Q: What does ML-DFT (r2SCAN) give for melt-quenched amorphous Si₀.₈₂Al₀.₁₈O₀.₅₉N₀.₈₈ (remark: a learned potential made the glass)?
A: The static dielectric constant is 7.43.

Q: What does ML-DFT (r2SCAN) give for melt-quenched amorphous Zr₀.₄₄Y₀.₄₂Hf₀.₁₄O₀.₇₂N₀.₇₂ (remark: a learned potential made the glass)?
A: The static dielectric constant is 24.7.

Q: What does ML-DFT (r2SCAN) give for melt-quenched amorphous HfO₂–SnO₂–SiO₂ (46 mol% HfO₂, 35 mol% SnO₂, 19 mol% SiO₂) (remark: a learned potential made the glass)?
A: The static dielectric constant is 13.8.

Task: estimate the ML-DFT (r2SCAN) result for melt-quenched amorphous In₂O₃–ZnO–SnO₂ (30.7 mol% In₂O₃, 43.1 mol% ZnO, 26.1 mol% SnO₂) (remark: a learned potential made the glass).
Answer: static dielectric constant 15.3

Q: What does ML-DFT (r2SCAN) give for melt-quenched amorphous (Ta₂O₅)₀.₅₆₂(Nb₂O₅)₀.₃₄₃(GeO₂)₀.₀₉₅ (remark: a learned potential made the glass)?
A: The static dielectric constant is 19.7.

Q: What does ML-DFT (r2SCAN) give for melt-quenched amorphous Ga₁₅In₇Te₇₈ (at.%) (remark: a learned potential made the glass)?
A: The static dielectric constant is 28.2.

Task: estimate the ML-DFT (r2SCAN) result for melt-quenched amorphous (ZnO)₀.₆₈₁(SnO₂)₀.₂₂(In₂O₃)₀.₀₅₅(Ga₂O₃)₀.₀₄₄ (remark: a learned potential made the glass).
Answer: static dielectric constant 14.0

Task: estimate the ML-DFT (r2SCAN) result for amorphous Ni64La22B14 oxynitride with 52% N (remark: a learned potential made the glass).
Answer: static dielectric constant 17.9

Q: What does ML-DFT (r2SCAN) give for amorphous Ta93Cr7 oxynitride with 23% N (remark: a learned potential made the glass)?
A: The static dielectric constant is 22.1.

Task: estimate the ML-DFT (r2SCAN) result for melt-quenched amorphous Se₅₀S₃₀Nb₂₀ (remark: a learned potential made the glass).
Answer: static dielectric constant 11.6

Q: What does ML-DFT (r2SCAN) give for melt-quenched amorphous ZrO₂–TeO₂ (83 mol% ZrO₂, 17 mol% TeO₂) (remark: a learned potential made the glass)?
A: The static dielectric constant is 22.1.

Q: What does ML-DFT (r2SCAN) give for melt-quenched amorphous (B₂O₃)₀.₃₄₂(TiO₂)₀.₅₆₄(SiO₂)₀.₀₉₄ (remark: a learned potential made the glass)?
A: The static dielectric constant is 10.0.

Task: estimate the ML-DFT (r2SCAN) result for melt-quenched amorphous Al₃₇Sb₁₈Se₄₅ (at.%) (remark: a learned potential made the glass).
Answer: static dielectric constant 13.8

Q: What does ML-DFT (r2SCAN) give for melt-quenched amorphous Sn₈Ge₂₀Te₂₃Se₄₉ (at.%) (remark: a learned potential made the glass)?
A: The static dielectric constant is 14.4.

Task: estimate the ML-DFT (r2SCAN) result for melt-quenched amorphous Si₀.₇₂Y₀.₂₁Al₀.₀₇O₁.₀₃N₀.₅₅ (remark: a learned potential made the glass).
Answer: static dielectric constant 8.9

Q: What does ML-DFT (r2SCAN) give for melt-quenched amorphous (La₂O₃)₀.₂₅₈(CaO)₀.₄₁₅(PbO)₀.₃₂₇ (remark: a learned potential made the glass)?
A: The static dielectric constant is 19.9.